Estimates, from a fitted model

Columns: ML-estimated bandgap [eV]; ML-estimated bulk modulus K [GPa]; ML-estimated enthalpy of formation [eV/atom]; ML-estimated Debye temperature [kelvin]; ML-estimated volume per atom [Å³]
Na4Al3.9In0.1P19: 1.8 31 -0.43 341 22
NaIn(PO3)2: 4.7 60 -2.3 391 13.3
Na0.08MnNi0.92Bi2O6: 1.5 120 -1.5 334 12.0
Cs2SnBr5.49I0.51: 2.4 11 -1.4 115 37
Rb0.04Cs1.96ZnSe2: 3.4 19 -1.3 141 36
Rb9 Sb13 Se24: 1.4 18 -0.63 149 32
As1 Gd1 S4: 2.5 43 -1.0 248 23
As4 S15 Zn9: 2.5 43 -0.65 285 21